Rough figures, taken from calculations and perturbed at random

| formula | symmetry | system | method | remark | result |
|---|---|---|---|---|---|
| zinc-blende GaAs | No. 216 | Ga_As-N_As | approximate HSE06 | - | pair binding energy (Ga_As× + N_As× → (Ga_As-N_As)×, isolated defects minus complex) 0.33 eV |
| ZrSiO₄ | No. 141 | Al_Si-N_O | approximate HSE06 | - | pair binding energy (Al_Si′ + N_O× → (Al_Si-N_O)′, isolated defects minus complex) 0.13 eV |
| cassiterite (SnO₂) | - | Nb_Sn-V_O | approximate HSE06 | - | pair binding energy (neutral defects, isolated defects minus complex) -0.78 eV |
| wurtzite AlN | - | B_Al-Ga_Al | approximate HSE06 | - | pair binding energy (B_Al• + Ga_Al× → (B_Al-Ga_Al)•, isolated defects minus complex) -0.03 eV |
| m-HfO₂ | - | Y_Hf-Fᵢ | approximate HSE06 | Y_Hf–F_i(+1) can rearrange into a lower defect; Y_Hf–F_i(+1) is lower with its parts further apart; the host may rearrange around Y_Hf–F_i(+1); a lower state of Y_Hf–F_i(+1) may be missing; Y_Hf–F_i can rearrange into a lower defect; F_i(+1) can rearrange into a lower defect; F_i can rearrange into a lower defect | pair binding energy (Y_Hf× + Fᵢ• → (Y_Hf-Fᵢ)•, isolated defects minus complex) 0.34 eV |
| sphalerite ZnTe | - | V_Te-Hᵢ | approximate HSE06 | v_Te–H_i can rearrange into a lower defect; v_Te can rearrange into a lower defect | pair binding energy (V_Te× + Hᵢ• → (V_Te-Hᵢ)•, isolated defects minus complex) 1.84 eV |
| anatase TiO₂ | No. 141 | Al_Ti-Y_Ti | approximate HSE06 | - | pair binding energy (Al_Ti′ + Y_Ti′ → (Al_Ti-Y_Ti)′′, isolated defects minus complex) 0.25 eV |
| baddeleyite (ZrO₂) | - | Ge_Zr-La_Zr | approximate HSE06 | - | pair binding energy (Ge_Zr× + La_Zr× → (Ge_Zr-La_Zr)×, isolated defects minus complex) 0.94 eV |
| sapphire (Al₂O₃) | - | Ge_Al-Mg_Al | approximate HSE06 | - | pair binding energy (Ge_Al′ + Mg_Al′ → (Ge_Al-Mg_Al)′′, isolated defects minus complex) -0.43 eV |
| wurtzite GaN | No. 186 | Mg_Ga-P_N | approximate HSE06 | Mg_Ga–P_N can rearrange into a lower defect | pair binding energy (Fermi level in the middle of the gap, isolated defects minus complex) 0.02 eV |
| quartz-type GeO₂ | - | N_O-Y_Ge | approximate HSE06 | N_O–Y_Ge(+3) can rearrange into a lower defect; N_O–Y_Ge(+3) may not be converged; N_O–Y_Ge can rearrange into a lower defect; a lower state of N_O–Y_Ge(+3) may be missing; the host may rearrange around N_O(+2); Y_Ge can rearrange into a lower defect; the host may rearrange around Y_Ge(+1) | pair binding energy (N_O•• + Y_Ge• → (N_O-Y_Ge)•••, isolated defects minus complex) 2.05 eV |
| h-BN | P63/mmc | C on N's site next to interstitial H | approximate HSE06 | C_N–H_i(-2) is lower with its parts further apart | pair binding energy (C_N′ + Hᵢ′ → (C_N-Hᵢ)′′, isolated defects minus complex) -1.25 eV |